Estimates from a network trained on simulations for materials that may not exist (not first-principles results):

crystal & symmetry & case & functional & specific surface energy [J/m²] \\
\hline
Cu2BeSnSe4 & I-42m & (101) surface & ML-r2SCAN meta-GGA & 0.5 \\
Ti$_{8}$C$_{4}$O$_{3}$(001) & C2/m, monoclinic & - & ML-r2SCAN meta-GGA & 1.7 \\
KTi8As6S10 & P4/mmm & (111) surface & ML-r2SCAN meta-GGA & 0.4 \\
Hf$_{2}$Mg$_{5}$Ti(001) & P4/mmm, tetragonal & - & ML-r2SCAN+rVV10 & 1.0 \\
Zn$_{2}$FeNi$_{27}$Ir$_{6}$(100) & I4cm, tetragonal & - & ML-r2SCAN meta-GGA & 2.4 \\
sodium hydrogen selenate (NaHSeO$_{4}$) & P2$_{1}$/c, monoclinic & (010) face & ML-r2SCAN+rVV10 & 0.3 \\
LiHg4SbTe3 & P-43m & (100) surface & ML-r2SCAN+rVV10 & 0.3 \\
CaBiRhO$_{6}$(010) & Cccm, orthorhombic & - & ML-DFT (PBEsol) & 0.5 \\
SrAlGe(0001) & P$\bar{6}$2m, hexagonal & - & ML-DFT (PBEsol) & 0.8 \\
Mg$_{5}$MnO$_{6}$(201) & C2/m, monoclinic & - & ML-r2SCAN+U & 1.4 \\
Zr$_{34}$Np$_{2}$O$_{37}$(010) & Amm2, orthorhombic & - & ML-r2SCAN meta-GGA & 1.7 \\
La$_{4}$BiTeN$_{4}$(201) & C2/m, monoclinic & - & ML-r2SCAN+rVV10 & 0.7 \\
Na$_{2}$Ga$_{3}$Cu$_{5}$Cl$_{20}$(10$\bar{1}$) & P2$_{1}$/c, monoclinic & - & ML-r2SCAN meta-GGA & 0.1 \\
TaVGaC & P-3m1 & (10-11) surface & ML-r2SCAN+rVV10 & 2.6 \\
Zr$_{5}$WIn$_{3}$(010) & Cmmm, orthorhombic & - & ML-DFT (PBEsol) & 1.6 \\
Au3In & I4/mmm & (332) surface & ML-r2SCAN meta-GGA & 0.7 \\
In3GaS4 & Pm & (101) surface & ML-r2SCAN+rVV10 & 0.6 \\
scandium arsenide (ScAs) & Cmcm, orthorhombic & (111) face & ML-r2SCAN meta-GGA & 0.8 \\
CuBeSi$_{3}$As$_{5}$(111) & P1, triclinic & - & ML-r2SCAN meta-GGA & 0.9 \\
Sc$_{2}$SnMoO$_{8}$(112) & Cmmm, orthorhombic & - & ML-r2SCAN meta-GGA & 1.0 \\
As2 In1 K2 Rb1 & Cmce & (041) face & ML-r2SCAN+rVV10 & 0.4 \\
NaPbHfSbO$_{6}$(102) & P4/nmm, tetragonal & - & ML-r2SCAN meta-GGA & 1.1 \\
CdSO4 & Pmn21 & (010) surface & ML-r2SCAN meta-GGA & 0.5 \\
RbOH·4H$_{2}$O(100) & P2$_{1}$/c, monoclinic & - & ML-r2SCAN+rVV10 & 0.3 \\
O3HfSb8 & C2 & (51-3) surface & ML-r2SCAN+rVV10 & 0.5 \\
BaIn$_{2}$As$_{2}$O$_{7}$(10$\bar{1}$0) & R32, rhombohedral & - & ML-r2SCAN meta-GGA & 0.6 \\
As$_{2}$Si$_{2}$O$_{7}$(132) & C2/m, monoclinic & - & ML-r2SCAN meta-GGA & 0.4 \\
ZrFe$_{2}$(0001) & R$\bar{3}$m, rhombohedral & - & ML-r2SCAN meta-GGA & 2.4 \\
monoclinic CuHgInPS2 (110) surface & C2/m & - & ML-r2SCAN meta-GGA & 0.3 \\
Nb$_{4}$GeC$_{2}$S(0001) & P$\bar{6}$m2, hexagonal & - & ML-r2SCAN meta-GGA & 1.4 \\
AuGeCdSiSe$_{4}$(100) & I$\bar{4}$, tetragonal & - & ML-r2SCAN meta-GGA & 0.2 \\
TaW$_{2}$Se$_{4}$S$_{2}$(11$\bar{2}$0) & R3m, rhombohedral & - & ML-r2SCAN+rVV10 & 1.7 \\